# ML estimates for known or invented materials (not first-principles results)

Task: estimate the ML-r2SCAN meta-GGA result for Ir3 Rh5 (#25) (remark: without LO-TO splitting).
Answer: highest zone-center phonon 230 cm-1

Q: What does ML-r2SCAN+U give for Cu2OF2 (C2/c) (remark: without LO-TO splitting)?
A: The highest zone-center phonon is 622 cm-1.

Q: What does ML-r2SCAN+U give for Cl6 Ga1 W1 (#148) (remark: without LO-TO splitting)?
A: The highest zone-center phonon is 351 cm-1.

Q: What does ML-r2SCAN meta-GGA give for C₉H₉NNaO₇PS (#2) (remark: without LO-TO splitting)?
A: The highest zone-center phonon is 3403 cm-1.

Q: What does ML-r2SCAN meta-GGA give for BaSO₄ (barium sulfate) (#215) (remark: without LO-TO splitting)?
A: The highest zone-center phonon is 1133 cm-1.

Task: estimate the ML-r2SCAN+rVV10 result for Ir2H10CdCl4Ba2 (P21/c) (remark: without LO-TO splitting).
Answer: highest zone-center phonon 2565 cm-1

Task: estimate the ML-r2SCAN meta-GGA result for ZnAl2S4 (Fd-3m) (remark: without LO-TO splitting).
Answer: highest zone-center phonon 452 cm-1

Task: estimate the ML-r2SCAN+rVV10 result for Na4SrSi2Te6 (C2) (remark: without LO-TO splitting).
Answer: highest zone-center phonon 434 cm-1

Task: estimate the ML-r2SCAN meta-GGA result for Ac1 Cu1 O6 Pu1 (#5) (remark: without LO-TO splitting).
Answer: highest zone-center phonon 698 cm-1

Q: What does ML-r2SCAN meta-GGA give for O6 Pb3 Se1 (#148) (remark: without LO-TO splitting)?
A: The highest zone-center phonon is 711 cm-1.

Task: estimate the ML-r2SCAN meta-GGA result for Cs1 Na1 O1 (#129) (remark: without LO-TO splitting).
Answer: highest zone-center phonon 328 cm-1

Q: What does ML-r2SCAN meta-GGA give for Al2 Ba3 O8 Sc1 (#12) (remark: without LO-TO splitting)?
A: The highest zone-center phonon is 847 cm-1.

Task: estimate the ML-r2SCAN+rVV10 result for NiGeS (Pmn21) (remark: without LO-TO splitting).
Answer: highest zone-center phonon 374 cm-1

Q: What does ML-r2SCAN meta-GGA give for Ag2 Cd1 O5 Tl2 (#15) (remark: without LO-TO splitting)?
A: The highest zone-center phonon is 530 cm-1.

Task: estimate the ML-r2SCANh result for Li1 Nb1 O6 W1 (#146) (remark: without LO-TO splitting).
Answer: highest zone-center phonon 983 cm-1

Task: estimate the ML-r2SCAN+U result for LuMnO3 (Pnma) (remark: without LO-TO splitting).
Answer: highest zone-center phonon 630 cm-1